Output of a DFT surrogate for materials that may not exist (not first-principles results).

Q: What does ML-r2SCAN+U give for Al2O5Ti (space group Cmc21, orthorhombic) (absolute temperature 300 K)?
A: The median phonon MFP for thermal transport is 50 nm.

Task: estimate the ML-r²SCAN result for BBaCsO3 (space group P213, cubic) (absolute temperature 300 K).
Answer: median phonon MFP for thermal transport 13 nm

Task: estimate the ML-r²SCAN result for GeNaO4Rh (space group P21/m, monoclinic) (absolute temperature 300 K).
Answer: median phonon MFP for thermal transport 31 nm

Q: What does ML-r2SCAN+rVV10 give for Bi2MnGeS6 (space group R3) (at 300 K)?
A: The median phonon MFP for thermal transport is 23 nm.

Task: estimate the ML-r2SCAN+U result for Ca2P2O7·2H2O (space group P-1) (at 300 K).
Answer: median phonon MFP for thermal transport 15 nm

Q: What does ML-r2SCAN+rVV10 give for BaSr5Te6 (space group C2/m) (at 300 K)?
A: The median phonon MFP for thermal transport is 36 nm.

Q: What does ML-r²SCAN give for B2VTe3F2 (space group Pnma) (at 300 K)?
A: The median phonon MFP for thermal transport is 52 nm.

Task: estimate the ML-r²SCAN result for PdSiTi (space group F-43m, cubic) (absolute temperature 300 K).
Answer: median phonon MFP for thermal transport 142 nm